Estimates for ideal, clean interfaces

Q: What does ML-r2SCAN+rVV10 give for monoclinic GdNbO4(010) covered by tetragonal TaO2(110) (remark: this method failed a lab check: work of separation)?
A: The ideal work of separation (W_sep) is 1.56 J/m².

Task: estimate the ML-r2SCAN+rVV10 result for cubic MgSe(100) covered by tetragonal Ta2Ni(211) (remark: this method failed a lab check: work of separation).
Answer: ideal work of separation (W_sep) 1.72 J/m²

Q: What does ML-r2SCAN+rVV10 give for the AgMg(110)/lithiophosphate-type Li3PO4(010) interface (remark: this method failed a lab check: a work of adhesion's change between two substrates)?
A: The separation work is 0.53 J/m².

Task: estimate the ML-r2SCAN+rVV10 result for cubic Ni3Si(111) covered by cubic Pd(111).
Answer: ideal work of separation (W_sep) 4.09 J/m²